Estimates for ideal, clean interfaces

Calculations on the SrMg(111)/barium aluminate (10-10) interface with ML-estimated r2SCAN+rVV10 (remark: this method failed a lab check: work of separation) yield an interfacial work of separation of 1.8 J m-2.
With ML-estimated r2SCAN+rVV10, we obtain for the silver subfluoride (01-11)/Ir₄Si₅(001) interface an interfacial work of separation of 2.45 J m-2.
With ML-estimated r2SCAN+rVV10, we obtain for the copper aluminum diselenide (101)/manganese dioxide (110) interface an interfacial work of separation of 1.46 J m-2.
With ML-estimated r2SCAN+rVV10, we obtain for the antimony triiodide (0001)/RbLuSe₂(0001) interface an interfacial work of separation of 0.31 J m-2.
With ML-estimated r2SCAN+rVV10, we obtain for Zr-terminated strontium zirconate (010) covered by nickel(111) (remark: this method failed a lab check: a work of adhesion's change between two substrates) an interfacial work of separation of 1.56 J m-2.
With ML-estimated r2SCAN+rVV10, we obtain for lithium tantalate (11−20) covered by zinc(0001) (remark: this method failed a lab check: a work of adhesion's change between two substrates) an interfacial work of separation of 0.57 J m-2.
With ML-estimated r2SCAN+rVV10, we obtain for the Cu₃Au(111)/BaMg₂As₂(0001) interface (remark: this method failed a lab check: work of separation) an interfacial work of separation of 1.34 J m-2.
With ML-estimated r2SCAN+rVV10, we obtain for the orthorhombic strontium zirconate (001)/lanthanum indate (100) interface an interfacial work of separation of 2.85 J m-2.
With ML-estimated r2SCAN+rVV10, we obtain for tungsten disilicide (001) covered by yttrium(0001) (remark: this method has passed no lab check, and failed one on pairs that react) an interfacial work of separation of 3.91 J m-2.
Calculations on nickel monosilicide (011) covered by scandium(0001) with ML-estimated r2SCAN+rVV10 (remark: this method has passed no lab check, and failed one on pairs that react) yield an interfacial work of separation of 4.03 J m-2.
With ML-estimated r2SCAN+rVV10, we obtain for the magnesium sulfide (100)/strontium manganite (100) interface an interfacial work of separation of 1.88 J m-2.
Calculations on the protactinium(110)/magnesium diboride (10-11) interface with ML-estimated r2SCAN+rVV10 yield an interfacial work of separation of 3.37 J m-2.
With ML-estimated r2SCAN+rVV10, we obtain for the palladium ditelluride (0001)/Ti₅Al₂C₃(0001) interface an interfacial work of separation of 3.13 J m-2.
Calculations on the nickel antimonide (10-10)/antimony(0001) interface with ML-estimated r2SCAN+rVV10 yield an interfacial work of separation of 0.5 J m-2.
With ML-estimated r2SCAN+rVV10, we obtain for the ScNi₂(111)/Hf₂Ge(101) interface an interfacial work of separation of 3.79 J m-2.
Calculations on the CoSn(10-10)/Ag₂ZnSiS₄(010) interface with ML-estimated r2SCAN+rVV10 (remark: this method failed a lab check: work of separation) yield an interfacial work of separation of 1.16 J m-2.
With ML-estimated r2SCAN+rVV10, we obtain for the germanium selenide (100)/bismuth telluride (0001) interface an interfacial work of separation of 0.34 J m-2.
With ML-estimated r2SCAN+rVV10, we obtain for the tetragonal hafnium oxide (001)/CaIn₂P₂(0001) interface an interfacial work of separation of 0.98 J m-2.
With ML-estimated r2SCAN+rVV10, we obtain for the NdPt₂(100)/cobalt(II,III) oxide (100) interface (remark: this method failed a lab check: work of separation) an interfacial work of separation of 4.38 J m-2.
Calculations on the hexagonal molybdenum ditelluride (0001)/RbSmS₂(11-20) interface with ML-estimated r2SCAN+rVV10 yield an interfacial work of separation of 0.32 J m-2.
With ML-estimated r2SCAN+rVV10, we obtain for Pm-3m ZrRu(110) on Fm-3m NiSi2(111) an interfacial work of separation of 3.77 J m-2.
Calculations on lithium oxide (110) covered by cadmium(0001) with ML-estimated r2SCAN+rVV10 (remark: this method failed a lab check: a work of adhesion's change between two substrates) yield an interfacial work of separation of 0.74 J m-2.
Calculations on the calcium zirconate (001)/silver indium sulfide (110) interface with ML-estimated r2SCAN+rVV10 yield an interfacial work of separation of 1.17 J m-2.
With ML-estimated r2SCAN+rVV10, we obtain for the TmIn₃(111)/LaMg₂(111) interface an interfacial work of separation of 2.13 J m-2.
Calculations on F-43m AlAs(111)A on Fddd RuAl2(001) with ML-estimated r2SCAN+rVV10 yield an interfacial work of separation of 1.77 J m-2.
With ML-estimated r2SCAN+rVV10, we obtain for P-6m2 WC(10-10) on I41md TaP(101) an interfacial work of separation of 3.54 J m-2.
Calculations on Ba(110) on SiC(11−20) (4H structure) with ML-estimated r2SCAN+rVV10 (remark: this method failed its lab check) yield an interfacial work of separation of 1.9 J m-2.
Calculations on baddeleyite-structured hafnium oxide (−111) covered by bismuth(0001) with ML-estimated r2SCAN+rVV10 (remark: this method failed a lab check: a work of adhesion's change between two substrates) yield an interfacial work of separation of 0.41 J m-2.
With ML-estimated r2SCAN+rVV10, we obtain for the NbPd₃(001)/rhodium(100) interface an interfacial work of separation of 6.49 J m-2.
Calculations on iridium monosilicide (011) covered by aluminum(001) with ML-estimated r2SCAN+rVV10 (remark: this method has passed no lab check, and failed one on pairs that react) yield an interfacial work of separation of 2.7 J m-2.
Calculations on P63/mmc C(0001) on C2/m Ni3Sn4(100) with ML-estimated r2SCAN+rVV10 yield an interfacial work of separation of 0.81 J m-2.
Calculations on P63/mmc Ru(0001) on Fm-3m Co2MnSn(110) with ML-estimated r2SCAN+rVV10 yield an interfacial work of separation of 4.53 J m-2.